A fitted model's guesses for known or invented materials (not calculations).

[ML-r2SCAN+rVV10] monoclinic ScAlGe4Se2 in C2: effective hole mass = 0.42 m0
[ML-r2SCAN+rVV10] monoclinic Cs6ClBr5 in C2/m: effective hole mass = 5.6 m0
[ML-r2SCAN meta-GGA] monoclinic KBa8PRu3O23 in P2/m: effective hole mass = 12.5 m0
[ML-r2SCAN+rVV10] tetragonal rubidium cadmium oxide Rb2Cd2O3 in P4/mbm: effective hole mass = 1.62 m0
[ML-r2SCAN+U] orthorhombic Y-114 in Cmc2_1: effective hole mass = 6.7 m0
[ML-r2SCAN+rVV10] orthorhombic bismuth zinc vanadium oxide Bi2ZnV2O9 in Cmc2_1: effective hole mass = 3.4 m0
[ML-r2SCAN+rVV10] orthorhombic magnesium scandium indium selenide Mg2ScInSe5 in Pna2_1: effective hole mass = 1.30 m0
[ML-r2SCAN+U] monoclinic MgCo3P8O24 in C2: effective hole mass = 23.9 m0
[ML-r2SCAN meta-GGA] orthorhombic V2SiO4 in Fddd: effective hole mass = 9.9 m0
[ML-r2SCAN+U] rhombohedral calcium chromium hafnium oxide CaCr2HfO6 in R3: effective hole mass = 8.9 m0
[ML-r2SCAN meta-GGA] TbPO4 in I41/amd: effective hole mass = 2.90 m0
[ML-r2SCAN meta-GGA] Cs6SF4 in Cmcm: effective hole mass = 5.4 m0
[ML-r2SCAN meta-GGA] monoclinic beryllium technetium oxide Be2Tc3O8 in C2/m: effective hole mass = 4.2 m0
[ML-r2SCAN+rVV10] rhombohedral Cs3Rb4AtCl8 in R-3m: effective hole mass = 6.2 m0
[ML-r2SCAN+rVV10] hexagonal KRbBa2Bi2Br12 in P-6m2: effective hole mass = 2.98 m0
[an ML model of a calculation of effective masses (r2SCAN on HSE06's structure, without spin-orbit coupling)] orthorhombic lutetium protactinium oxide LuPaO4 in Pbca: mean hole effective mass m_h* = 1.79 m0